crystal & symmetry & method & shear modulus of elasticity [GPa] \\
\hline
Th$_{2}$C$_{2}$Pb & C2/c & ML-r2SCAN & 38.7 \\
Ga2Ge2O7 & C2/c & ML-r2SCAN+U & 57 \\
ZrCuSi & P6$_{3}$/mmc & ML-r2SCAN & 95 \\
La$_{2}$HfCo$_{2}$ & Immm & ML-r2SCAN & 18.1 \\
Pt$_{4}$Zn$_{3}$Sn & I4/mmm & ML-r2SCAN & 59 \\
Hf2Al2InGaFe & C2/m & ML-r2SCAN & 73 \\
BaPdCuSb2 & P4/nmm & ML-r2SCAN & 29.9 \\
CaRuSb$_{2}$Te$_{6}$ & P2/m & ML-r2SCAN & 18.7 \\
SrZnGe$_{2}$ & Cmcm & ML-r2SCAN & 30.8 \\
SrB5C2N3 & Cmcm & ML-r2SCAN & 75 \\
AgYF$_{4}$ & P4/nbm & ML-r2SCAN & 27.6 \\
Rb$_{2}$Ra$_{3}$Mg$_{3}$Se$_{4}$O$_{3}$ & P3$_{1}$21 & ML-r2SCAN+rVV10 & 21.6 \\
InGaPtO$_{5}$ & R3m & ML-r2SCAN & 66 \\
RbCdSb & Pbca & ML-r2SCAN & 12.8 \\
KVZn$_{7}$Te$_{3}$O$_{7}$ & P$\bar{1}$ & ML-r2SCAN+rVV10 & 17.4 \\
Ba$_{3}$CaSc$_{2}$Nb$_{2}$O$_{12}$ & Amm2 & ML-r2SCAN & 90 \\